Surrogate-model predictions

Within ML-r2SCAN+rVV10, In(110) [I4/mmm] covered by Hf2Si(001) [I4/mcm] is found to have a work of separation (WoS) of 2.72 J m-2.
Co2FeAl(110) [Fm-3m] covered by Nb3Al2C(110) [P4132] was studied in ML-r2SCAN+rVV10, where its work of separation (WoS) equals 3.56 J m-2.
Within ML-r2SCAN+rVV10, I-43d Th3Sb4(110) on Pm-3m Rb3AuO(110) is found to have a work of separation (WoS) of 1.08 J m-2.
Within ML-r2SCAN+rVV10, Pnma SrRuO3(010) on Pm-3m KMgF3(100) (remark: this method failed a lab check: work of separation) is found to have a work of separation (WoS) of 1.94 J m-2.
Within ML-r2SCAN+rVV10, NbN(10-10) [P-6m2] covered by Ni2Ge(001) [Pnma] is found to have a work of separation (WoS) of 2.51 J m-2.
Within ML-r2SCAN+rVV10, Fm-3m LuS(100) on F-43m AlP(100) (remark: this method failed a lab check: work of separation) is found to have a work of separation (WoS) of 1.71 J m-2.
Within ML-r2SCAN+rVV10, MoO2(100) [P21/c] covered by TiSi2(111) [Fddd] is found to have a work of separation (WoS) of 1.44 J m-2.
Within ML-r2SCAN+rVV10, P6222 NbGe2(0001) on P6/mmm TiB2(10-12) is found to have a work of separation (WoS) of 3.4 J m-2.
Pd2Si(0001) [P-62m] covered by Rh(111) [Fm-3m] was studied in ML-r2SCAN+rVV10, where its work of separation (WoS) equals 3.91 J m-2.
Ni3Si(111) [Pm-3m] covered by MoP(10-11) [P-6m2] was studied in ML-r2SCAN+rVV10, where its work of separation (WoS) equals 4.08 J m-2.
Within ML-r2SCAN+rVV10, K(110) [Im-3m] covered by CoSi2(110) [Fm-3m] is found to have a work of separation (WoS) of 1.34 J m-2.
IrF3(10-11) [R-3c] covered by Pd(100) [Fm-3m] was studied in ML-r2SCAN+rVV10 (remark: this method failed a lab check: work of separation), where its work of separation (WoS) equals 1.8 J m-2.
Within ML-r2SCAN+rVV10, CdZnTe2(100) [P-4m2] [zincblende (110)] covered by InTe(100) [Fm-3m] (remark: this method failed a lab check: work of separation) is found to have a work of separation (WoS) of 0.42 J m-2.
Ag(100) [Fm-3m] covered by Nb3Au(110) [Pm-3n] was studied in ML-r2SCAN+rVV10, where its work of separation (WoS) equals 2.95 J m-2.
Within ML-r2SCAN+rVV10, BaTiF6(10-10) [R-3m] covered by VRh3(100) [Pm-3m] (remark: this method failed a lab check: work of separation) is found to have a work of separation (WoS) of 0.64 J m-2.
CaMg2Sb2(10-11) [P-3m1] covered by Tc(10-10) [P63/mmc] was studied in ML-r2SCAN+rVV10 (remark: this method failed a lab check: work of separation), where its work of separation (WoS) equals 1.74 J m-2.